Estimated by a model fitted to DFT

ML-estimated r2SCAN+rVV10 gives cubic GaN(100) on a NaScO$_2$(10-14) substrate a separation work of 1.5 J m⁻².
ML-estimated r2SCAN+rVV10 gives Pm-3m BaMoO3(110) on Fd-3m ZnGa2O4(110) (remark: this method failed a lab check: work of separation) a separation work of 2.7 J m⁻².
ML-estimated r2SCAN+rVV10 gives the Ca(111)/molybdenum disilicide-type WSi$_2$(110) interface (remark: this method has passed no lab check, and failed one on pairs that react) an ideal work of separation (W$_{sep}$) of 2.2 J m⁻².
ML-estimated r2SCAN+rVV10 gives Fm-3m BaTe(100) on Immm K2PtS2(001) a separation work of 0.3 J m⁻².
ML-estimated r2SCAN+rVV10 gives TmIn$_3$(110) on a Cu(111) substrate a separation work of 2.3 J m⁻².
ML-estimated r2SCAN+rVV10 predicts that P4/nmm TaMoN(001) on P6/mmm NbAu2(10-10) has a separation work of 2.8 J m⁻².
ML-estimated r2SCAN+rVV10 predicts that the Au(001)/Ca-terminated orthorhombic perovskite-type CaSnO$_3$(010) interface (remark: this method failed a lab check: a work of adhesion's change between two substrates) has an ideal work of separation (W$_{sep}$) of 0.9 J m⁻².
ML-estimated r2SCAN+rVV10 gives Ta$_2$AlC(0001) on a Nb$_6$C$_5$(11-1) substrate a separation work of 4.2 J m⁻².
ML-estimated r2SCAN+rVV10 predicts that Pm-3m PrHg(111) on R-3 CaSnO3(0001) (remark: this method failed a lab check: work of separation) has a separation work of 1.8 J m⁻².
ML-estimated r2SCAN+rVV10 gives NdPt$_2$(110) on a ZrTe$_3$(10-1) substrate a separation work of 1.8 J m⁻².
ML-estimated r2SCAN+rVV10 gives Mg(0001) on a TmTl(110) substrate a separation work of 1.5 J m⁻².
ML-estimated r2SCAN+rVV10 gives RuB$_2$(110) on a CuAlSe$_2$(110) substrate (remark: this method failed a lab check: work of separation) a separation work of 1.5 J m⁻².
ML-estimated r2SCAN+rVV10 predicts that MoB(001) on a SrO$_2$(001) substrate (remark: this method failed a lab check: work of separation) has a separation work of 1.7 J m⁻².
ML-estimated r2SCAN+rVV10 predicts that NbIr$_3$(111) on a Bi(01-12) substrate has a separation work of 2.6 J m⁻².
ML-estimated r2SCAN+rVV10 predicts that Fm-3m Xe(110) on P-4m2 Si3Ge(112) [diamond structure (110)] has a separation work of 0.2 J m⁻².
ML-estimated r2SCAN+rVV10 gives LaPb$_3$(110) on a Nb$_3$B$_4$(001) substrate a separation work of 2.5 J m⁻².
ML-estimated r2SCAN+rVV10 predicts that P63/mmc Zn(0001) on Fm-3m Pt(110) has a separation work of 4.1 J m⁻².
ML-estimated r2SCAN+rVV10 predicts that Fd-3m HfW2(110) on P42/mnm IrO2(110) has a separation work of 5 J m⁻².
ML-estimated r2SCAN+rVV10 predicts that Nb$_4$AlC$_3$(0001) on a LuRh$_2$(111) substrate has a separation work of 5.3 J m⁻².
ML-estimated r2SCAN+rVV10 predicts that Pm-3m CoAl(100) on I41/amd WB(112) has a separation work of 5.6 J m⁻².
ML-estimated r2SCAN+rVV10 gives RbSmO$_2$(10-14) on a ScAuSn(110) substrate a separation work of 1.1 J m⁻².
ML-estimated r2SCAN+rVV10 gives R-3m Ti5Al2C3(0001) on C2/c LaNbO4(110) (remark: this method failed a lab check: work of separation) a separation work of 1.6 J m⁻².
ML-estimated r2SCAN+rVV10 predicts that Pnnm CrB4(100) on I41/amd BaCu2O2(001) (remark: this method failed a lab check: work of separation) has a separation work of 3.4 J m⁻².
ML-estimated r2SCAN+rVV10 predicts that Cc Cu2SnS3(010) on Pm-3m RbCaF3(110) has a separation work of 0.8 J m⁻².
ML-estimated r2SCAN+rVV10 gives MnIr(110) on a Ba$_2$PbO$_4$(001) substrate (remark: this method failed a lab check: work of separation) a separation work of 1.9 J m⁻².
ML-estimated r2SCAN+rVV10 gives CaF$_2$(110) on a CaCd$_2$As$_2$(0001) substrate a separation work of 0.7 J m⁻².
ML-estimated r2SCAN+rVV10 gives TiTc(110) on a CuAlS$_2$(110) substrate (remark: this method failed a lab check: work of separation) a separation work of 2.3 J m⁻².
ML-estimated r2SCAN+rVV10 predicts that Au(111) on a MgSc$_2$S$_4$(100) substrate (remark: this method failed a lab check: work of separation) has a separation work of 0.8 J m⁻².
ML-estimated r2SCAN+rVV10 gives NdSe(100) on a SrSn$_2$As$_2$(0001) substrate a separation work of 0.7 J m⁻².
ML-estimated r2SCAN+rVV10 predicts that Cmcm ZrSi2(021) on P63/mmc Tc(0001) has a separation work of 4.1 J m⁻².
ML-estimated r2SCAN+rVV10 predicts that Pm-3m TmTl(110) on Pm-3m NbRh3(110) has a separation work of 4 J m⁻².
ML-estimated r2SCAN+rVV10 gives Pnma YCuS2(100) on Pmn21 Cu2CdSiS4(010) a separation work of 0.8 J m⁻².